Machine-learning estimates, not calculations

Q: What does ML-r2SCAN+rVV10 give for a cubic zinc telluride (100)/rhombohedral LaCuO₂ (112̄0) junction?
A: The work of separation is 0.92 J/m².

Task: estimate the ML-r2SCAN+rVV10 result for P63/mmc Ru(10-10) on Fm-3m ThSe(100).
Answer: work of separation 3.62 J/m²

Task: estimate the ML-r2SCAN+rVV10 result for a rhombohedral copper indium oxide (011̄2)/tetragonal magnesium fluoride (110) junction.
Answer: work of separation 0.56 J/m²

Q: What does ML-r2SCAN+rVV10 give for a cubic calcium (110)/chalcopyrite magnesium germanium phosphide (110) junction (remark: this method failed a lab check: work of separation)?
A: The work of separation is 2.21 J/m².

Q: What does ML-r2SCAN+rVV10 give for a cubic cadmium telluride (110)/monoclinic lanthanum tantalate (001) junction?
A: The work of separation is 0.41 J/m².

Task: estimate the ML-r2SCAN+rVV10 result for a B2 thorium monotelluride (111)/trigonal silica (101̄0) junction (remark: this method failed a lab check: work of separation).
Answer: work of separation 3.23 J/m²

Task: estimate the ML-r2SCAN+rVV10 result for I4/mcm W5Si3(100) on Pnma CoB(001).
Answer: work of separation 3.53 J/m²

Q: What does ML-r2SCAN+rVV10 give for a monoclinic barium bismuthate (001)/hexagonal lithium peroxide (0001) junction?
A: The work of separation is 1.24 J/m².

Q: What does ML-r2SCAN+rVV10 give for an orthorhombic molybdenum diphosphide (010)/cubic CsHgF₃ (100) junction (remark: this method failed a lab check: work of separation)?
A: The work of separation is 1.23 J/m².

Task: estimate the ML-r2SCAN+rVV10 result for strontium (111) on a niobium pentoxide (100) substrate (remark: this method failed a lab check: a work of adhesion's change between two substrates).
Answer: work of separation 1.99 J/m²

Q: What does ML-r2SCAN+rVV10 give for I4/mmm VNi3(101) on Im-3m Na(110)?
A: The work of separation is 1.73 J/m².

Q: What does ML-r2SCAN+rVV10 give for an orthorhombic chromium monoboride (010)/orthorhombic aluminum tetraoxycarbide (010) junction (remark: this method failed a lab check: work of separation)?
A: The work of separation is 1.48 J/m².

Q: What does ML-r2SCAN+rVV10 give for a hexagonal chromium aluminum carbide (0001)/rhombohedral barium hexafluorotitanate (101̄0) junction (remark: this method failed a lab check: work of separation)?
A: The work of separation is 0.82 J/m².

Task: estimate the ML-r2SCAN+rVV10 result for a FeB-type zirconium monogermanide (010)/cubic ruthenium aluminide (110) junction.
Answer: work of separation 3.72 J/m²

Task: estimate the ML-r2SCAN+rVV10 result for a rhombohedral indium fluoride (101̄4)/silica (100) [I4̄2d] junction.
Answer: work of separation 2.65 J/m²

Q: What does ML-r2SCAN+rVV10 give for P3121 GeO2(10-11) on P3221 SiO2(10-11)?
A: The work of separation is 3.53 J/m².